Estimated by a model fitted to DFT

Formula	Theory	Remark	Result
CsICl2(01-12) [R-3m]/Ba2BiSbO6(0001) [R-3] junction	ML-estimated r2SCAN+rVV10	-	work per unit area to separate the interface into two free surfaces 0.32 J/m^2
Hf(0001) [P63/mmc]/HfTe2(0001) [P-3m1] junction	ML-estimated r2SCAN+rVV10	-	work per unit area to separate the interface into two free surfaces 1.56 J/m^2
Ca2Sn(001) [Pnma]/MgNb2O6(110) [Pbcn] junction	ML-estimated r2SCAN+rVV10	-	work per unit area to separate the interface into two free surfaces 1.92 J/m^2
MoB2(10-14) [R-3m]/La2O2Se(01-11) [P-3m1] junction	ML-estimated r2SCAN+rVV10	this method failed a lab check: work of separation	work per unit area to separate the interface into two free surfaces 1.32 J/m^2
Nb3Al2C(100) [P4132]/InBi(001) [P4/nmm] junction	ML-estimated r2SCAN+rVV10	-	work per unit area to separate the interface into two free surfaces 1.75 J/m^2
Pm-3m ScRh3(111) on Fdd2 PtF4(100)	ML-estimated r2SCAN+rVV10	this method failed a lab check: work of separation	work per unit area to separate the interface into two free surfaces 2.89 J/m^2
Pm-3m TiTc(110) on P4/mmm FePt(001)	ML-estimated r2SCAN+rVV10	-	work per unit area to separate the interface into two free surfaces 5.06 J/m^2
Ti3AlC2(0001) [P63/mmc]/Nb3Pt(100) [Pm-3n] junction	ML-estimated r2SCAN+rVV10	-	work per unit area to separate the interface into two free surfaces 4.64 J/m^2
YTaO4(−111) (M′-fergusonite type)–Au(111) interface	ML-estimated r2SCAN+rVV10	this method failed a lab check: a work of adhesion's change between two substrates	reversible work per unit area to separate the interface into two free surfaces 0.58 J/m^2
Ni3Si(110) [Pm-3m]/Pd2Si(10-10) [P-62m] junction	ML-estimated r2SCAN+rVV10	-	work per unit area to separate the interface into two free surfaces 4.16 J/m^2
NiTiO3(10-11) [R-3]/ZnO(10-10) [P63mc] junction	ML-estimated r2SCAN+rVV10	-	work per unit area to separate the interface into two free surfaces 1.53 J/m^2
WC(10-10) [P-6m2]/CaZrO3(010) [Pnma] junction	ML-estimated r2SCAN+rVV10	this method failed a lab check: work of separation	work per unit area to separate the interface into two free surfaces 1.42 J/m^2
ZrO2(100) [Pca21]/PbTi3O7(001) [P21/m] junction	ML-estimated r2SCAN+rVV10	-	work per unit area to separate the interface into two free surfaces 1.61 J/m^2
AgGaS2(101) [I-42d]/InGaO3(11-20) [P63/mmc] junction	ML-estimated r2SCAN+rVV10	-	work per unit area to separate the interface into two free surfaces 1.01 J/m^2
P63/mmc NbSe2(0001) on Cmcm HfTe5(010)	ML-estimated r2SCAN+rVV10	-	work per unit area to separate the interface into two free surfaces 0.23 J/m^2
I4/mcm CuAl2(101) on P42/mnm MnF2(110)	ML-estimated r2SCAN+rVV10	this method failed a lab check: work of separation	work per unit area to separate the interface into two free surfaces 0.95 J/m^2